# Machine-learning estimates for known or invented materials (not first-principles results)

ML-r²SCAN+rVV10 predicts that La0.76B0.24O1.5 glass (remark: a learned potential made the glass) has a density of 5.8 g/cm³.